Machine-learning estimates, not calculations

[estimated r2SCAN+rVV10] BaMoO3(100)/YPd3(110): work of separation = 2.26 J/m²
[estimated r2SCAN+rVV10] silver gallium sulfide (110)/Ba2HfS4(110): work of separation = 0.53 J/m²
[estimated r2SCAN+rVV10] CuPd(110) on Si-ended Mo5Si3(110) (W5Si3 structure) (remark: this method has passed no lab check, and failed one on pairs that react): work of separation = 3.58 J/m²
[estimated r2SCAN+rVV10] tetragonal hafnium oxide (100)/RbSmO2(10-14): work of separation = 1.66 J/m²
[estimated r2SCAN+rVV10] nickel monoaluminide (110)/Sn-terminated strontium stannate (010) interface (remark: this method failed a lab check: a work of adhesion's change between two substrates): work of separation = 2.03 J/m²
[estimated r2SCAN+rVV10] R-3m Bi(0001) on I41md TaAs(103): work of separation = 0.67 J/m²
[estimated r2SCAN+rVV10] Ir4Si5(100)/diplatinum silicide (112): work of separation = 2.6 J/m²
[estimated r2SCAN+rVV10] Ti5Se4(100)/Nb3Si2(100): work of separation = 1.72 J/m²
[estimated r2SCAN+rVV10] Fm-3m VH2(110) on P63/mmc Al5C3N(0001) (remark: this method failed a lab check: work of separation): work of separation = 1.96 J/m²
[estimated r2SCAN+rVV10] calcium(111)/B-terminated dimolybdenum boride (001) interface (remark: this method has passed no lab check, and failed one on pairs that react): work of separation = 2.41 J/m²
[estimated r2SCAN+rVV10] LaPd3(110)/SrPd5(10-10): work of separation = 3.2 J/m²
[estimated r2SCAN+rVV10] Ga4GeO8(001)/lead tetrafluoride (001): work of separation = 1.39 J/m²
[estimated r2SCAN+rVV10] titanium trialuminide (112)/molybdenum(110): work of separation = 4.71 J/m²
[estimated r2SCAN+rVV10] Pbam Pb3O4(110) on Fm-3m ThO2(111): work of separation = 0.56 J/m²
[estimated r2SCAN+rVV10] indium(101)/NaInS2(10-11) (remark: this method failed a lab check: work of separation): work of separation = 0.44 J/m²
[estimated r2SCAN+rVV10] Fm-3m Au(111) on P-3c1 Mg4Nb2O9(0001) (remark: this method failed a lab check: work of separation): work of separation = 0.85 J/m²
[estimated r2SCAN+rVV10] bismuth ruthenate (100)/YRh2(100): work of separation = 4.48 J/m²
[estimated r2SCAN+rVV10] palladium silicide (0001)/Ni5Ge3(110): work of separation = 3.23 J/m²
[estimated r2SCAN+rVV10] Im-3m Cs(110) on Fm-3m K2S(111) (remark: this method failed a lab check: work of separation): work of separation = 0.17 J/m²
[estimated r2SCAN+rVV10] Mo2GaC(10-10)/TiRe(110): work of separation = 4.14 J/m²
[estimated r2SCAN+rVV10] TaNi2(110)/aluminum(110): work of separation = 3.77 J/m²
[estimated r2SCAN+rVV10] titanium trialuminide (101)/cesium fluoride (110) (remark: this method failed a lab check: work of separation): work of separation = 1.03 J/m²
[estimated r2SCAN+rVV10] IrGe(011)/cobalt(II) fluoride (101) (remark: this method failed a lab check: work of separation): work of separation = 0.81 J/m²
[estimated r2SCAN+rVV10] Pm-3n Mo3Ge(100) on I4/mcm Ni2B(101): work of separation = 4.41 J/m²